Estimated by a model fitted to DFT

At the ML-r²SCAN+rVV10 level, Pm-3m HfIr3(111) on R-3 ZnSnF6(01-12) (remark: this method failed a lab check: work of separation) shows a work of separation of 0.95 J/m².

At the ML-r²SCAN+rVV10 level, YH2(110) on BaCO3(101) (remark: this method failed a lab check: work of separation) shows a work of separation of 0.98 J/m².

At the ML-r²SCAN+rVV10 level, BaCu2O2(101) on NiO(100) shows a work of separation of 0.87 J/m².

According to ML-r²SCAN+rVV10, TaN(10-11) [P-6m2] on Bi2S3(100) (remark: this method failed a lab check: work of separation) has a work of separation of 2.67 J/m².

According to ML-r²SCAN+rVV10, ScAl3(110) on Ir(110) has a work of separation of 5.18 J/m².

According to ML-r²SCAN+rVV10, BaSnO3(100) on CaF2(110) has a work of separation of 0.99 J/m².

At the ML-r²SCAN+rVV10 level, WB(112) on InTe(100) shows a work of separation of 1.45 J/m².

According to ML-r²SCAN+rVV10, Pt2Te3(0001) on Ta2N(0001) has a work of separation of 2.22 J/m².

According to ML-r²SCAN+rVV10, CaCl2(100) on MgO(100) has a work of separation of 0.21 J/m².

According to ML-r²SCAN+rVV10, BaBr2(001) on GaF3(0001) has a work of separation of 0.89 J/m².

At the ML-r²SCAN+rVV10 level, Pm-3m Ni3Si(100) on P63/mmc La(0001) shows a work of separation of 3.63 J/m².

At the ML-r²SCAN+rVV10 level, Sr2TiO4(110) on Mg3P2(110) shows a work of separation of 1.27 J/m².

At the ML-r²SCAN+rVV10 level, Nb2Se(001) on Ta2Se(001) shows a work of separation of 0.7 J/m².

According to ML-r²SCAN+rVV10, cubic ZrO2(110) on AlGaN2(100) [wurtzite (11-20)] has a work of separation of 2.1 J/m².

At the ML-r²SCAN+rVV10 level, Sc3InN(110) on cubic GaN(110) (remark: this method failed a lab check: work of separation) shows a work of separation of 2.69 J/m².

According to ML-r²SCAN+rVV10, CdCl2(0001) on ZrS2(0001) has a work of separation of 0.24 J/m².

According to ML-r²SCAN+rVV10, Cu(100) on TiC(100) has a work of separation of 2.44 J/m².

According to ML-r²SCAN+rVV10, Pt2B(0001) on ZrTe5(021) has a work of separation of 1.53 J/m².

According to ML-r²SCAN+rVV10, SrNiF6(10-10) on MnF2(100) has a work of separation of 0.4 J/m².

At the ML-r²SCAN+rVV10 level, I4/mcm Hf2Si(001) on P4/nmm SrHBr(001) (remark: this method failed a lab check: work of separation) shows a work of separation of 0.64 J/m².

At the ML-r²SCAN+rVV10 level, HfB2(10-11) on ThSe2(100) (remark: this method failed a lab check: work of separation) shows a work of separation of 1.14 J/m².

According to ML-r²SCAN+rVV10, MgAu(110) on La2SiO5(010) (remark: this method failed a lab check: work of separation) has a work of separation of 0.91 J/m².

According to ML-r²SCAN+rVV10, Na(111) on Zr(0001) has a work of separation of 1.21 J/m².

At the ML-r²SCAN+rVV10 level, Fm-3m Th(100) on Pnma SrHfO3(101) (remark: this method failed a lab check: work of separation) shows a work of separation of 1.41 J/m².